WP2O6 in C2/c was studied in ML-r²SCAN+U shifted to the HSE06 gap, where its Abbe value equals 28.0.
Within ML-r²SCAN+rVV10 shifted to the HSE06 gap, NaLa6OsI12 in R-3 is found to have a predicted blueshift of the absorption onset from the bandgap of 0.110 eV.